Estimated by a model fitted to DFT

Task: estimate the surrogate r2SCAN+rVV10 result for titanium silicon carbide (0001) on top of NiMnSb(111).
Answer: ideal work of separation (W_sep) 3.6 J m⁻²

Task: estimate the surrogate r2SCAN+rVV10 result for Pm-3m CsAu(110) on P6/mmm Li3N(10-10).
Answer: ideal work of separation (W_sep) 0.4 J m⁻²

Q: What does surrogate r2SCAN+rVV10 give for iron diarsenide (010) on top of barium magnesium niobate (0001)?
A: The ideal work of separation (W_sep) is 0.6 J m⁻².

Task: estimate the surrogate r2SCAN+rVV10 result for LaNi2(111) on top of bcc tungsten(110).
Answer: ideal work of separation (W_sep) 3.2 J m⁻²

Q: What does surrogate r2SCAN+rVV10 give for pentatitanium trisilicide (10-10) on top of thallium iodide (001) (remark: this method failed a lab check: work of separation)?
A: The ideal work of separation (W_sep) is 1.4 J m⁻².

Q: What does surrogate r2SCAN+rVV10 give for Ti3InN(100) on top of Hf2N2S(0001) (remark: this method failed a lab check: work of separation)?
A: The ideal work of separation (W_sep) is 3 J m⁻².

Q: What does surrogate r2SCAN+rVV10 give for copper dialuminide (101) on top of iridium(100)?
A: The ideal work of separation (W_sep) is 5.3 J m⁻².

Task: estimate the surrogate r2SCAN+rVV10 result for R-3m KTbS2(10-14) on R-3m RbSmS2(10-14).
Answer: ideal work of separation (W_sep) 1 J m⁻²

Q: What does surrogate r2SCAN+rVV10 give for RuGa2(111) on top of barium selenide (100)?
A: The ideal work of separation (W_sep) is 0.7 J m⁻².

Q: What does surrogate r2SCAN+rVV10 give for holmium(0001) on top of palladium diantimonide (111)?
A: The ideal work of separation (W_sep) is 3.3 J m⁻².

Task: estimate the surrogate r2SCAN+rVV10 result for P42/mnm IrO2(110) on I41/a BaAu2O4(101) (remark: this method failed a lab check: work of separation).
Answer: ideal work of separation (W_sep) 1.6 J m⁻²

Task: estimate the surrogate r2SCAN+rVV10 result for silver(111) on top of Sc5Si3(0001).
Answer: ideal work of separation (W_sep) 2.2 J m⁻²

Q: What does surrogate r2SCAN+rVV10 give for dysprosium(10-10) on top of YRh2(111)?
A: The ideal work of separation (W_sep) is 3.3 J m⁻².

Q: What does surrogate r2SCAN+rVV10 give for TmAu(111) on top of Sb2TeSe2(0001) (remark: this method failed a lab check: work of separation)?
A: The ideal work of separation (W_sep) is 1.8 J m⁻².

Task: estimate the surrogate r2SCAN+rVV10 result for Sr3Sn2O7(100) on top of strontium hydride bromide (001).
Answer: ideal work of separation (W_sep) 0.4 J m⁻²

Q: What does surrogate r2SCAN+rVV10 give for V3B2(110) on top of hexagonal niobium nitride (10-11)?
A: The ideal work of separation (W_sep) is 5.4 J m⁻².

Q: What does surrogate r2SCAN+rVV10 give for P-3m1 Ta2C(0001) on P6/mmm BaAg5(11-21)?
A: The ideal work of separation (W_sep) is 2.7 J m⁻².

Task: estimate the surrogate r2SCAN+rVV10 result for Pa-3 CuS2(110) on P4mm BaTiO3(210) (remark: this method failed a lab check: work of separation).
Answer: ideal work of separation (W_sep) 0.8 J m⁻²

Task: estimate the surrogate r2SCAN+rVV10 result for Cmcm FeAl6(111) on P4/nmm InBi(001).
Answer: ideal work of separation (W_sep) 0.9 J m⁻²

Q: What does surrogate r2SCAN+rVV10 give for TbMg(110) on top of cobalt monosilicide (110)?
A: The ideal work of separation (W_sep) is 2.9 J m⁻².

Task: estimate the surrogate r2SCAN+rVV10 result for dititanium nitride (111) on top of Hf3AlN(001).
Answer: ideal work of separation (W_sep) 3.7 J m⁻²

Task: estimate the surrogate r2SCAN+rVV10 result for rhombohedral molybdenum disulfide (0001) on top of aluminum antimonide (111)B.
Answer: ideal work of separation (W_sep) 0.3 J m⁻²

Q: What does surrogate r2SCAN+rVV10 give for vanadium nitride (100) on top of Hf3AlN(021)?
A: The ideal work of separation (W_sep) is 3.4 J m⁻².

Task: estimate the surrogate r2SCAN+rVV10 result for CuMnAs(100) on top of bismuth triiodide (0001) (remark: this method failed a lab check: work of separation).
Answer: ideal work of separation (W_sep) 0.7 J m⁻²

Q: What does surrogate r2SCAN+rVV10 give for NbRh3(100) on top of indium antimonide (110) (remark: this method failed a lab check: work of separation)?
A: The ideal work of separation (W_sep) is 2.7 J m⁻².

Q: What does surrogate r2SCAN+rVV10 give for P41212 SiO2(100) on R-3c AlF3(11-20)?
A: The ideal work of separation (W_sep) is 2 J m⁻².

Q: What does surrogate r2SCAN+rVV10 give for ditantalum nitride (11-2-1) on top of Mg2PN3(100) (remark: this method failed a lab check: work of separation)?
A: The ideal work of separation (W_sep) is 1.5 J m⁻².

Task: estimate the surrogate r2SCAN+rVV10 result for tantalum arsenide (103) on top of cubic lead titanate (110) (remark: this method failed a lab check: work of separation).
Answer: ideal work of separation (W_sep) 1 J m⁻²

Task: estimate the surrogate r2SCAN+rVV10 result for cubic cadmium sulfide (100) on top of orthorhombic strontium zirconate (101).
Answer: ideal work of separation (W_sep) 1.1 J m⁻²

Task: estimate the surrogate r2SCAN+rVV10 result for I4/mmm WSi2(110) on I4/mmm In(101).
Answer: ideal work of separation (W_sep) 1.8 J m⁻²

Task: estimate the surrogate r2SCAN+rVV10 result for lanthanum hafnate (110) on top of LuNiSb(110).
Answer: ideal work of separation (W_sep) 1 J m⁻²

Task: estimate the surrogate r2SCAN+rVV10 result for P-31m Ta2N(10-10) on Pnma SrCaSi(001) (remark: this method failed a lab check: work of separation).
Answer: ideal work of separation (W_sep) 2 J m⁻²